Approximate values: calculated results with some random noise added.

The table lists the approximate HSE06 binding energy Eb (neutral defects, positive = bound) for S on C's site next to interstitial O in 4H-SiC (P63mc) as about 2.55 eV.
In this work, the binding energy Eb (neutral defects, positive = bound) for substitutional lanthanum on the zirconium site neighboring an oxygen vacancy in m-ZrO2 at the approximate HSE06 level is about 3.90 eV.
For a system consisting of substitutional yttrium on the lanthanum site neighboring a lanthanum vacancy in hexagonal La2O3 (remark: the host may rearrange around Y_La–v_La(0); the host may rearrange around v_La(0)), the approximate HSE06 binding energy Eb (neutral defects, positive = bound) is 0.29 eV.
Approximate HSE06 | substitutional carbon on the phosphorus site neighboring substitutional sulfur on the phosphorus site in zinc blende InP | binding energy Eb (neutral defects, positive = bound) | 1.73 eV
Evaluating the binding energy Eb (neutral defects, positive = bound) for substitutional carbon on the nitrogen site neighboring substitutional silicon on the aluminum site in 2H-AlN with approximate HSE06 gives 5.3 eV.
For substitutional sulfur on the nitrogen site neighboring substitutional titanium on the aluminum site in wurtzite AlN, the binding energy Eb (neutral defects, positive = bound) at the approximate HSE06 level of theory is about 1.60 eV.
When substitutional gallium on the aluminum site neighboring substitutional silicon on the aluminum site in theta-Al2O3 is treated with approximate HSE06, the binding energy Eb (neutral defects, positive = bound) is about 0.1 eV.
For reference, the approximate HSE06 binding energy Eb (neutral defects, positive = bound) for gold on a lattice site neighboring antimony on a lattice site in diamond cubic Si is about 1.06 eV.
Evaluating the binding energy Eb (neutral defects, positive = bound) for substitutional hafnium on the zirconium site neighboring substitutional lanthanum on the zirconium site in monoclinic ZrO2 with approximate HSE06 gives about 0.2 eV.
With approximate HSE06, the binding energy Eb (neutral defects, positive = bound) for substitutional aluminum on the silicon site neighboring hydrogen in an interstitial position in zircon (ZrSiO4) is about 6.3 eV.
At the approximate HSE06 level, the binding energy Eb (neutral defects, positive = bound) for substitutional aluminum on the indium site neighboring substitutional germanium on the indium site in bixbyite In2O3 (Ia-3, no. 206) is about 0.3 eV.
Result for substitutional aluminum on the silicon site neighboring substitutional phosphorus on the silicon site in sinoite (Si2N2O), approximate HSE06 level, binding energy Eb (neutral defects, positive = bound): 5.54 eV.
What does approximate HSE06 give for the binding energy Eb (neutral defects, positive = bound) of substitutional fluorine on the sulfur site neighboring hydrogen in an interstitial position in 2H-MoS2? 1.39 eV.
For reference, the approximate HSE06 binding energy Eb (neutral defects, positive = bound) for substitutional arsenic on the tellurium site neighboring substitutional arsenic on the tellurium site in zinc blende CdTe (remark: the host may rearrange around As_Te–As_Te(0)) is about 0.7 eV.
